1. C6H6CaINO3 [P-1]: ML-r2SCAN+rVV10 predicted derivative of the band gap with respect to ln V 0.8 eV
2. Rb2CaThSe4 [Fd-3m, cubic]: ML-r2SCAN+rVV10 predicted derivative of the band gap with respect to ln V 1.6 eV
3. Zn3HfZr2N6 [C2/m, monoclinic]: ML-r2SCAN meta-GGA predicted derivative of the band gap with respect to ln V 0.8 eV
4. C12H7InN2O7 [Cc, monoclinic]: ML-r2SCAN+rVV10 predicted derivative of the band gap with respect to ln V 1.0 eV
5. Ti3Pt4Sb4 [I-42m]: ML-r2SCAN meta-GGA predicted derivative of the band gap with respect to ln V -0.6 eV
6. K2H6PtO6Br2 [P21/c]: ML-r2SCAN meta-GGA predicted derivative of the band gap with respect to ln V -0.2 eV
7. Ni2O3 (nickel(III) oxide) [Fddd, orthorhombic]: ML-r2SCAN+U predicted derivative of the band gap with respect to ln V 0.1 eV
8. C6H14ClNO5 [P21, monoclinic]: ML-r2SCAN meta-GGA predicted derivative of the band gap with respect to ln V -1.1 eV
9. C12H8Ag2ZnN8 [C2/c, monoclinic]: ML-r2SCAN+rVV10 predicted derivative of the band gap with respect to ln V 1.8 eV
10. La2SiAg2Te3RhSe5 [P-1, triclinic]: ML-r2SCAN+rVV10 predicted derivative of the band gap with respect to ln V 1.8 eV
11. CsCu3S2 [C2/m, monoclinic]: ML-r2SCAN meta-GGA predicted derivative of the band gap with respect to ln V -1.3 eV
12. CaSnAs2O8 [P21, monoclinic]: ML-r2SCAN meta-GGA predicted derivative of the band gap with respect to ln V -3.8 eV
13. CrBiSe [P213, cubic]: ML-r2SCAN meta-GGA predicted derivative of the band gap with respect to ln V -1.7 eV
14. MgSmCoWO6 [P21, monoclinic]: ML-r2SCAN+U (remark: 4f levels left out) predicted derivative of the band gap with respect to ln V 1.6 eV
15. C6H14AgSnN2O4 [P21/m]: ML-r2SCAN+rVV10 predicted derivative of the band gap with respect to ln V 0.4 eV
16. Ba3Ce2(SO3)5F2 [C2/m, monoclinic]: ML-r2SCAN+U predicted derivative of the band gap with respect to ln V 0.3 eV
17. FrHgF3 [Pm-3m, cubic]: ML-r2SCAN meta-GGA predicted derivative of the band gap with respect to ln V -0.2 eV
18. Cu3VS4 [P-43m, cubic]: ML-r2SCAN meta-GGA predicted derivative of the band gap with respect to ln V -0.4 eV
19. In2Ir4S3OF10 [P-1]: ML-r2SCAN meta-GGA predicted derivative of the band gap with respect to ln V -0.8 eV
20. Cs3LiMgAs7P [P-1, triclinic]: ML-r2SCAN meta-GGA predicted derivative of the band gap with respect to ln V 0.5 eV
21. Sr11InP9 [Iba2, orthorhombic]: ML-r2SCAN+rVV10 predicted derivative of the band gap with respect to ln V 1.0 eV
22. monazite-type strontium selenate: ML-r2SCAN meta-GGA predicted derivative of the band gap with respect to ln V -2.7 eV
23. CaLaMgTl2Si3O12(OH) [P21/m]: ML-r2SCAN meta-GGA predicted derivative of the band gap with respect to ln V -4.3 eV
24. AgBi2F12 [P-1, triclinic]: ML-r2SCAN+rVV10 predicted derivative of the band gap with respect to ln V 0.8 eV
25. ordered Ca0.5Sr0.5TiO3 [R3, rhombohedral]: ML-r2SCAN meta-GGA predicted derivative of the band gap with respect to ln V -1.7 eV
26. RbRe3Br10 [C2/m]: ML-r2SCAN+rVV10 predicted derivative of the band gap with respect to ln V 0.9 eV
27. La2(SeO4)3 [C2/c]: ML-r2SCAN meta-GGA predicted derivative of the band gap with respect to ln V -2.9 eV
28. BaGe(BO3)2 [R-3c, rhombohedral]: ML-r2SCAN meta-GGA predicted derivative of the band gap with respect to ln V -6.5 eV
29. Sr5Mg2Zn2Te5Br9 [Pmn21, orthorhombic]: ML-r2SCAN meta-GGA predicted derivative of the band gap with respect to ln V 1.1 eV
30. SrCaVO(PO4)2 [I222, orthorhombic]: ML-r2SCAN+U predicted derivative of the band gap with respect to ln V 0.8 eV
31. Mg2GaNbO6 [R3, rhombohedral]: ML-r2SCAN meta-GGA predicted derivative of the band gap with respect to ln V -1.8 eV
32. AgTl3Cu4Te2O12 [C2/m, monoclinic]: ML-r2SCAN meta-GGA predicted derivative of the band gap with respect to ln V -0.1 eV